At the ML-DFT-r2SCAN level, a neutral missing C atom (VC) in trigonal C₁₆MgSi₁₆ (P3m1, #156) (at the C-rich extreme) shows an energy of formation of 3.1 eV.

At the ML-DFT-r2SCAN level, a neutral missing Se atom (VSe) in orthorhombic AlSe₄ (Pnnm, #58) (at the Se-rich extreme) shows an energy of formation of 0.5 eV.

According to ML-DFT-r2SCAN, a neutral missing C atom (VC) in orthorhombic C₄Pd₂Ti₅ (Cmce, #64) (at the C-rich extreme) has an energy of formation of 1.5 eV.

At the ML-DFT-r2SCAN level, a neutral missing Zn atom (VZn) in orthorhombic Ba₄Cu₃Zn (Pmm2, #25) (at the Zn-rich extreme) shows an energy of formation of 0.4 eV.

According to ML-DFT-r2SCAN, a neutral missing Fe atom (VFe) in tetragonal Cr₂Fe₅P (P4/mmm, #123) (at the Fe-rich extreme) has an energy of formation of 1.2 eV.

At the ML-DFT-r2SCAN level, a neutral missing S atom (VS) in hexagonal Al₂BeMgSTe₄ (P6₁, #169) (at the S-rich extreme) shows an energy of formation of 4.0 eV.

At the ML-DFT-r2SCAN level, a neutral O vacancy in Y8WSi7O28 (Cm) (O-rich) shows an energy of formation of 5.8 eV.

At the ML-DFT-r2SCAN level, a neutral missing O atom (VO) in tetragonal Lu₂O₅Se₂Ti₂ (I4/mmm, #139) (at the O-rich extreme) shows an energy of formation of 5.7 eV.

According to ML-DFT-r2SCAN, a neutral missing Se atom (VSe) in monoclinic NbNi₃Se₅ (Cm, #8) (at the Se-rich extreme) has an energy of formation of 2.0 eV.

According to ML-DFT-r2SCAN, a neutral missing Sr atom (VSr) in tetragonal PtSi₃Sr (I4mm, #107) (at the Sr-rich extreme) has an energy of formation of 3.6 eV.

According to ML-DFT-r2SCAN, a neutral missing Cu atom (VCu) in orthorhombic CuNdS₃Sr (Pnma, #62) (at the Cu-rich extreme) has an energy of formation of 0.9 eV.

At the ML-DFT-r2SCAN level, a neutral missing Mg atom (VMg) in monoclinic Ge₆Mg₇Pr₄ (C2/m, #12) (at the Mg-rich extreme) shows an energy of formation of 0.5 eV.

According to ML-r2SCAN+rVV10, a neutral missing S atom (VS) in orthorhombic BiCsMgS₃ (Cmcm, #63) (at the S-rich extreme) has an energy of formation of 2.4 eV.

At the ML-DFT-r2SCAN level, a neutral missing O atom (VO) in tetragonal BaO₆SrTi₂ (I4mm, #107) (at the O-rich extreme) shows an energy of formation of 5.2 eV.

According to ML-DFT-r2SCAN, a neutral Si vacancy in YbCo2Si2 (I4/mmm) (Si-rich) has an energy of formation of 3.6 eV.

According to ML-r2SCAN+U, a neutral missing S atom (VS) in monoclinic B₂NiS₆Zr (C2/c, #15) (at the S-rich extreme) has an energy of formation of 2.1 eV.